A fitted model's guesses (not simulated directly).

Calculations on amorphous AlYHfOx (Al:Y:Hf = 48:28:24) with ML-r2SCAN (remark: a learned potential made the glass) yield a static dielectric constant of 14.1.

With ML-r2SCAN, we obtain for amorphous TiAlKPOx (Ti:Al:K:P = 33:31:24:12) (remark: a learned potential made the glass) a static dielectric constant of 9.2.

With ML-r2SCAN, we obtain for amorphous Si50Cu47Al3 oxide (remark: a learned potential made the glass) a static dielectric constant of 6.63.

Calculations on amorphous SnMgWGaOx (Sn:Mg:W:Ga = 69:17:9:5) with ML-r2SCAN (remark: a learned potential made the glass) yield a static dielectric constant of 14.1.

With ML-r2SCAN, we obtain for amorphous TaWHfOx (Ta:W:Hf = 72:16:12) (remark: a learned potential made the glass) a static dielectric constant of 17.1.

Calculations on amorphous Hf58La26Si10Ba6 oxynitride with 15% N with ML-r2SCAN (remark: a learned potential made the glass) yield a static dielectric constant of 19.5.

Calculations on amorphous HfBPOx (Hf:B:P = 74:17:9) with ML-r2SCAN (remark: a learned potential made the glass) yield a static dielectric constant of 14.3.

Calculations on amorphous MgSiPOx (Mg:Si:P = 47:34:19) with ML-r2SCAN (remark: a learned potential made the glass) yield a static dielectric constant of 6.48.

With ML-r2SCAN, we obtain for amorphous silicon titanium zirconium oxide (Ti/(Si+Ti+Zr) = 0.18, Zr/(Si+Ti+Zr) = 0.14) (remark: a learned potential made the glass) a static dielectric constant of 6.55.

With ML-r2SCAN, we obtain for amorphous AlGePOx (Al:Ge:P = 40:30:30) (remark: a learned potential made the glass) a static dielectric constant of 5.73.

With ML-r2SCAN, we obtain for amorphous Zr55Al29Ga13Ti3 oxide (remark: a learned potential made the glass) a static dielectric constant of 17.8.

With ML-r2SCAN, we obtain for amorphous SnAlMgOx (Sn:Al:Mg = 61:22:17) (remark: a learned potential made the glass) a static dielectric constant of 13.0.